Estimates, from a fitted model

NiBr sample notes — ML-estimated formation enthalpy should be -0.44 eV/atom.